Properties predicted by machine learning

crystalline HfLu on a-Al2O3, with 4.5 O/nm² at the interface by ML-r²SCAN (remark: a learned potential made the glass) -> work of separation with slabs frozen at the interface geometry 3.68 J/m²
CaPbRb2F6 (space group Fm-3m, #225) by ML-r²SCAN -> estimated bandgap 5.46 eV
MgLiNa2C24 (space group I-4, #82) by ML-r²SCAN -> electrical resistivity at 300 K 7.7 micro-ohm cm
amorphous Si67Al18B15 oxide by ML-r2SCAN+rVV10 (remark: a learned potential made the glass) -> elastic modulus (E) 63 GPa
phosphorene monolayer/Ni(110) by ML-r2SCAN+rVV10 with HSE06 band edges (remark: this method failed a lab check) -> Ec − EF at the interface 0.70 eV
Tl(0001) on YTaO4(010) (M′-fergusonite structure) by ML-r2SCAN+rVV10 with HSE06 band edges -> Ec − EF at the interface 0.89 eV
Yb2TeO6 (space group P2/c, #13) by ML-HSE06 -> estimated bandgap 4.48 eV
a-Al0.8Fe0.2O0.6N0.6/WSe2 monolayer by ML-r2SCAN with hybrid band edges (remark: a learned potential made the glass; this method failed a lab check) -> Ec(Al0.8Fe0.2O0.6N0.6) - Ec(WSe2) 0.84 eV
PdLa2N5 (space group P21, #4) by ML-r2SCAN+U -> formation energy from the elements -0.81 eV/atom
GaDyO3 (space group R-3, #148), Ge substituting for Ga (GeGa) by ML-HSE06 (remark: further charges may be stable; 4f levels left out) -> (+/0) charge transition level above the VBM 5.03 eV
Pt4Pd2Ni13Ca3 (space group P21212, #18) by ML-r²SCAN -> bulk modulus B 152 GPa
LaCa2Sr8 (space group C2/m, #12) by ML-r²SCAN -> formation energy from the elements 0.05 eV/atom
ordered Hg0.5Mg0.5Se (space group Cm, #8), H interstitial (H(i)), growth conditions giving the lowest defect formation energy by ML-r2SCAN+rVV10 with HSE06 band edges (remark: further charges may be stable) -> E_form (EF at midgap) 1.03 eV
BiTl2NaF6 (space group C2/c, #15) by ML-HSEsol -> formation energy from the elements -2.29 eV/atom
non-crystalline Nb0.78Lu0.22O2.28 by ML-r2SCAN+rVV10 (remark: a learned potential made the glass) -> elastic modulus (E) 74 GPa
AuSr2 (space group I4/mcm, #140) by ML-r²SCAN -> modulus of elasticity in shear 11.3 GPa
β-(AlxGa1−x)2O3 (x = 0.375)–β-(AlxIn1−x)2O3 (x = 0.75) heterointerface grown on β-Ga2O3(001) by an ML model of a dielectric-dependent hybrid + spin-orbit coupling (remark: this method failed a lab check) -> Ev(β-Al0.75Ga1.25O3) - Ev(β-Al1.5In0.5O3) 0.21 eV
Ni(111) bonded to Na2O(111) by ML-r2SCAN+rVV10 with HSE06 band edges -> Ec − EF at the interface 2.52 eV
C10H8N4I4 (space group R3, #146) by ML-r2SCAN+rVV10 -> average electron effective mass 4.3 m₀
LaSc7Te3Se10 (space group Pmmm) by ML-r²SCAN -> formation energy from the elements -1.81 eV/atom
Zn4CuS5 (space group I-4, #82), (110) surface by ML-r²SCAN -> γ_surf 0.57 J/m²
bilayer NiAl2Te4 by ML-r2SCAN+rVV10 (remark: this method failed a lab check) -> reversible work of separation per unit interface area 0.261 J/m²
non-crystalline K0.89Zn0.11O0.555 by ML-r²SCAN (remark: a learned potential made the glass) -> static dielectric constant 10.6
CdAg2SiTe4 (space group I-42m, #121), Li substituting for Cd (LiCd) by ML-HSE06 (remark: further charges may be stable) -> (0/-) charge transition level above the VBM 0.05 eV